Estimates, from a fitted model

Table. ML-estimated total thermal conductivity [W/m·K].
FeZn2S2, 2.77
I2O7, 5.6
technetium sesquioxide (No. 2), 7.9
ZnCr6Pb5Se15 (zinc chromium lead selenide), 0.91
P2PdS6, 8.2
sodium metazirconate, 4.18
Y0.85Er0.15PO4, 6.9
Ag2LiYF6 (silver lithium yttrium fluoride), 0.86
GeCo3, 25.4
AgYO2 (silver yttrium oxide), 6.7
Sb0.05Si0.95, 26.8
Ca2NdTaO6 (calcium neodymium tantalum oxide), 2.09
Ba0.96Ag0.04Se3 (barium silver selenide), 0.84
TaAsRh, 4.92
Sn0.11Pb0.89S (tin lead sulfide), 1.02
BIO, 4.58
NbC0.4845N0.4845, 53
CeBi12Ru4, 0.87
CuBiOCl2, 0.79
ErRhSb (erbium rhodium antimonide), 9.7
AgBSeO, 1.33
Y3Nb2Al2B3O17, 2.30
Rb4FeCl6, 0.83
Co0.31CuSn1.69S4 (Fd-3m), 1.22